1. SrTi0.25Sn0.75O3/PbTiO3 heterostructure, pseudomorphic on SrSn0.75Ti0.25O3(001): an ML model of a dielectric-dependent hybrid + spin-orbit coupling (remark: this method failed a lab check) CBO (second layer − the first layer) -1.3 eV
2. copper bismuth oxide (Cu4Bi2O) [#63]: ML-r²SCAN+rVV10 shear modulus 19 GPa
3. Ti3Ga6P4Pd26Pt27 [#44]: ML-r²SCAN, quasi-harmonic to first order r2SCAN-calculated average linear thermal expansivity at T = 300 K 10 10⁻⁶/K
4. SiGe(100)–Cd interface: ML-r²SCAN with HSE06 band edges (remark: this method failed a lab check) electron Schottky barrier 0.9 eV
5. Sc4Pd2Pt [R-3m]: ML-r²SCAN plasma frequency 3.6 eV
6. Na4B2Se5 [#15]: ML-r²SCAN m_e* 1.3 mₑ
7. W3Ir gate on a-ZrO2, with 7 O/nm² at the interface: ML-r²SCAN (remark: a learned potential made the glass) unrelaxed work of adhesion 2.7 J m⁻²
8. Pm-3m HoHg(110) on Pm-3m CsAu(110): ML-r²SCAN+rVV10 (remark: this method failed a lab check) work of separation 1.1 J m⁻²
9. Ba-Sr-Pd compound BaSrPd [#156], (0001) face: ML-RPBE surface energy per unit area 0.2 J m⁻²
10. 1L GaS on a Ru(11-20) electrode: ML-r²SCAN+rVV10 with HSE06 band edges (remark: this method failed a lab check) electron Schottky barrier 0.9 eV
11. Tl3Np2O7 [I4/mmm]: ML-r²SCANh clamped-ion dielectric permittivity ε(∞) 5.2
12. non-crystalline IGZO (In:Ga:Zn = 70:23:7): ML-r²SCAN+rVV10 (remark: a learned potential made the glass) density ρ 6.5 g/cm³
13. Si(111)–ScH2 interface: ML-r²SCAN with HSE06 band edges (remark: this method failed a lab check) electron Schottky barrier 0.2 eV
14. 1L α-In2Se3 (tetrahedral In down) on an Os(0001) electrode: ML-r²SCAN+rVV10 rigid work of separation 2.6 J m⁻²
15. non-crystalline Sb-Ag (5 at.% Ag, balance Sb): ML-r²SCAN+rVV10 (remark: a learned potential made the glass) density ρ 6.3 g/cm³
16. lithium magnesium palladium sulfide (Li6Mg6Pd3S8) [#47]: ML-HSE estimated band gap E_g 0.3 eV